Estimates from a network trained on simulations for materials that may not exist (not simulated directly):

Within ML-r2SCAN+rVV10, a tetragonal V8N(100)/orthorhombic OsP2(010) stack (remark: this method failed a lab check) is found to have a separation work of 4.40 J/m^2.